These calculated values have been blurred a little, so none is exact.

Modelling monolayer GaGeTe stacked on monolayer HfSeS with approximate r²SCAN+rVV10 with HSE06 band edges, one finds that the CBM of GaGeTe relative to HfSeS is about 1.26 eV.
The approximate r2SCAN meta-GGA data give the formation energy of a vacancy for diffusion of the Cu$_{\mathrm{Ti}}$-Vac$_{\mathrm{Ti}}$ complex in hcp titanium (P6$_{3}$/mmc) as about 2.4 eV.
With exchange and correlation described by approximate r2SCAN meta-GGA, the acceptor ionization energy (0/-) for a complex of Sc on the Zr site and Si on the Zr site in monoclinic zirconium(IV) oxide (P2$_{1}$/c) is about 0.2 eV.
The entry for a vacancy of Si next to a vacancy of Si in zinc-blende SiGe (F-43m, an ordered alloy) (remark: v_Si–v_Si(+1) can rearrange into a lower defect; v_Si–v_Si(0) can rearrange into a lower defect; v_Si–v_Si can rearrange into a lower defect) records the approximate r2SCAN meta-GGA donor level (+/0) above E$_{v}$ as 0.02 eV.
The value we adopt for the approximate HSE06 hybrid DFT shift of the VBO and CBO (AlAs − GaAs) of a substitutional B impurity (Al or Ga site) at the AlAs/GaAs(001) interface (areal density 1.56 × 10¹⁴ cm⁻²) is about 0.0 eV.
Property: binding energy of the complex (energy released on pairing) for neutral defects; system: a complex of Nb on the Hf site and an O vacancy defect in monoclinic hafnium(IV) oxide (P2$_{1}$/c); approximate HSE06 hybrid DFT value: about 0.55 eV.
Question: For C on O's site next to W on Hf's site in monoclinic HfO2 (P21/c) (remark: C_O–W_Hf(+5) has rearranged away from the named sites; C_O–W_Hf can rearrange into a lower defect), what is the metastable transition level (6+/5+) above E$_{v}$ in approximate HSE06 hybrid DFT? Answer: 1.3 eV.
If approximate r2SCAN meta-GGA is used for a solid solution of tellurium in copper at a temperature of 800 K, the resulting lowest site segregation energy ΔE$_{seg}$ is -1.1 eV.
Approximate HSE06 hybrid DFT binding energy of the complex (energy released on pairing) for n-type limit, E$_{F}$ = E$_{c}$ for a complex of Al on the Ga site and Li on the Ga site in GaN (gallium mononitride): 0.0 eV.
As for CuPd (110)/LaAlO$_{3}$ (10−14) (remark: this method failed a lab check: a work of adhesion's change between two substrates), the reversible work per unit area to separate the interface into two free surfaces with approximate r²SCAN+rVV10 comes out at 1.0 J/m².
For reference, the approximate r²SCAN (VASP, relaxed) dopant segregation energy referenced to the bulk for the boron dopant at void site 1, surrounded by 2 Ti and 4 Si atoms, in an amorphous Ti$_{0.50}$Si$_{0.50}$ contact layer on silicon (wide sample 8) is -0.5 eV.
Evaluating the dopant energy in bulk Si relative to bulk Si$_{0.75}$Ge$_{0.25}$ for Bi substituting for Ge or Si at the Si/Si$_{0.75}$Ge$_{0.25}$(001) interface (areal density 1.66 × 10¹⁴ cm⁻²) (remark: the alloy is an ordered stand-in) with approximate r2SCAN meta-GGA gives 0.1 eV.
Estimated acceptor ionization energy (0/-) for Na on Mg's site next to Ti on Mg's site in MgO (Fm-3m) (approximate r2SCAN meta-GGA): about 4.69 eV.
With approximate r2SCAN meta-GGA, the solute–vacancy pair binding energy (negative = repulsive) for diffusion of the Ga$_{\mathrm{Cu}}$-Vac$_{\mathrm{Cu}}$ complex in Cu (copper) is about 0.09 eV.
For the binding energy of the complex (energy released on pairing) for (N$_{\mathrm{O}}$-Zr$_{\mathrm{Si}}$) (q = -1) formed from N$_{\mathrm{O}}$ (q = -1) + Zr$_{\mathrm{Si}}$ (q = 0) of N on O's site next to Zr on Si's site in α-quartz SiO2 (P3221), approximate HSE06 hybrid DFT yields 0.10 eV.
